Approximate values from a learned model (not first-principles results):

ML-r2SCAN+rVV10 run on ZrY₂Tl₂Se₆ (space group C2/m, no. 12), (0 0 1) slab finished: E_surf = 0.23 J m-2
ML-r²SCAN run on Pd₇Re (space group Fm3̄m, no. 225), (3 1 1) slab finished: E_surf = 1.74 J m-2
ML-r2SCAN+rVV10 run on CoCa₂B₁₀ (space group Pbam, no. 55), (2 0 1) slab finished: E_surf = 2.25 J m-2
ML-r2SCAN+rVV10 run on La₂Bi₅O₁₂ (space group C2/m, no. 12), (0 0 1) slab finished: E_surf = 0.56 J m-2
ML-r²SCAN run on MnGd₆Po₂ (space group P6̄2m, no. 189), (303̄1) slab finished: E_surf = 0.82 J m-2
ML-r2SCAN+rVV10 run on Ba3ZnFeCu6P7 (space group P1), (001) surface finished: E_surf = 0.91 J m-2
ML-r2SCAN+rVV10 run on V₃O₄ (space group C2/m, no. 12), (0 0 1) slab finished: E_surf = 1.72 J m-2
ML-r2SCAN+D4 run on SbSc2I2 (space group Pnma), (210) surface finished: E_surf = 0.32 J m-2
ML-r²SCAN run on MgSc₂ (space group C2/m, no. 12), (1 0 2) slab finished: E_surf = 1.12 J m-2
ML-r2SCAN+rVV10 run on Sn₅N₄S (space group C2/m, no. 12), (2 0 1̄) slab finished: E_surf = 0.42 J m-2
ML-r2SCAN+rVV10 run on Ti₂CrS₄ (space group C2/m, no. 12), (0 0 1) slab finished: E_surf = 0.81 J m-2
ML-r2SCAN+rVV10 run on RbBr₆Cl (space group P1, no. 1), (1 0 1̄) slab finished: E_surf = 0.16 J m-2